# ML estimates for real and hypothetical materials (not first-principles results)

At the ML-HSE06 + spin-orbit coupling level, AlAs0.875P0.125/Hg0.3125Mg0.6875S on GaAs(001) (remark: this method failed a lab check) shows a hole barrier from the first layer into the second of 1.2 eV.